Learned estimates of DFT results for real and hypothetical materials (not simulated directly):

Compound, Symmetry, System, Method, Surface energy [J m⁻²]
NiAg2Te2, Pnma, (111) surface, ML-r2SCAN, 0.35
GeSi3C4, Pmc21, (010) surface, ML-r2SCAN, 2.57
Al₂₆Zn₂Mo₄Pd, Cmmm, (010) surface plane, ML-r2SCAN, 1.34
Mg2Sn3Sb2O13, P-1, (001) surface, ML-r2SCAN, 1.32